Machine-learning estimates, not calculations

zinc-blende SiGe (F-43m), Sb on Ge's site next to interstitial N, an ordered alloy by ML-predicted HSE06 -> binding energy (positive if they attract) (between neutral defects) 1.1 eV
monoclinic ZrO2 (No. 14), complex of silicon at the zirconium position and an interstitial sodium atom (Si_{Zr}–Na_{i}) by surrogate HSE06 -> binding energy (positive if they attract) (Si_Zr(0) + Na_i(+1) → Si_Zr–Na_i(+1)) 0.76 eV
rutile (TiO2), complex of nitrogen at the oxygen position and an interstitial chlorine atom (N_{O}–Cl_{i}) by ML-HSE06 -> binding energy (positive if they attract) (N_O(+4) + Cl_i(+1) → N_O–Cl_i(+5)) 0.38 eV
wurtzite BeO (P63mc), Mo on Be's site next to a vacancy of O by ML-HSE06 -> binding energy (positive if they attract) (Mo_Be(-1) + v_O(0) → Mo_Be–v_O(-1)) 3.82 eV
4H-SiC, complex of an interstitial copper atom and an interstitial hydrogen atom (Cu_{i}–H_{i}) by ML-predicted HSE06 -> binding energy (positive if they attract) (Cu_i(+1) + H_i(+1) → Cu_i–H_i(+2)) -0.07 eV
alpha-quartz SiO2 (P3221), Li on Si's site next to Y on Si's site by surrogate HSE06 -> binding energy (positive if they attract) (Li_Si(-3) + Y_Si(-1) → Li_Si–Y_Si(-4)) -1.75 eV
HfZrO4 (Pc), P on Hf's site next to Y on Zr's site, an ordered alloy by surrogate HSE06 -> binding energy (positive if they attract) (between neutral defects) 4.4 eV
wurtzite AlN (P63mc), In on Al's site next to Ti on Al's site by ML-estimated HSE06 -> binding energy (positive if they attract) (In_Al(0) + Ti_Al(0) → In_Al–Ti_Al(0)) 0.03 eV
monoclinic HfO2 (No. 14), complex of carbon at the oxygen position and tungsten at the hafnium position (C_{O}–W_{Hf}) by ML-HSE06 -> binding energy (positive if they attract) (C_O(-2) + W_Hf(+1) → C_O–W_Hf(-1)) 2 eV
rutile SnO2 (P42/mnm), Al on Sn's site next to Cu on Sn's site by ML-estimated HSE06 -> binding energy (positive if they attract) (Al_Sn(-1) + Cu_Sn(-3) → Al_Sn–Cu_Sn(-4)) -1.02 eV
diamond cubic Si, complex of a substitutional beryllium atom and an interstitial vanadium atom by ML-estimated HSE06 -> binding energy (positive if they attract) (Be_Si(-2) + vanadium_i(+2) + h⁺ → Be_Si–vanadium_i(+1)) 2.18 eV
C (Fd-3m), Mo on C's site next to interstitial F by surrogate HSE06 -> binding energy (positive if they attract) (Mo_C(+2) + F_i(-1) → Mo_C–F_i(+1)) 3.1 eV